TiHf4As12 (Im-3) by ML-r2SCAN → spin-orbit-corrected cohesive energy E_coh 4.33 eV per atom
Ga4BiSb3 (R3m) by ML-r2SCAN → spin-orbit-corrected cohesive energy E_coh 2.70 eV per atom